Values estimated by a neural network for possibly hypothetical materials (not simulated directly).

When the In0.25Al0.4375Ga0.3125N/Mg0.125Cd0.125Zn0.75O heterojunction (substrate: Mg0.125Zn0.875O(10−10)) is calculated with ML-HSE06+SOC (remark: this method failed a lab check), the conduction band discontinuity ΔE_c (positive if higher in Mg0.125Cd0.125Zn0.75O) is -0.30 eV.
We ran ML-HSE06+SOC on the Ge1−xSnx (x = 0.125)/MgS1−xSex (x = 0.1875) heterojunction (substrate: GaAs(001)) (remark: this method failed a lab check) and found that its conduction band discontinuity ΔE_c (positive if higher in MgS0.8125Se0.1875) is 0.62 eV.
We ran ML-HSE06+SOC on InAs/Al0.75Ga0.25As0.0625Sb0.9375 on AlAs0.1875Sb0.8125(001) (remark: this method failed a lab check) and found that its conduction band discontinuity ΔE_c (positive if higher in Al0.75Ga0.25As0.0625Sb0.9375) is 1.37 eV.
We ran ML-HSE06+SOC on Si0.1875Ge0.8125/Al0.6875Ga0.3125P on GaAs(001) (remark: this method failed a lab check) and found that its conduction band discontinuity ΔE_c (positive if higher in Al0.6875Ga0.3125P) is -0.30 eV.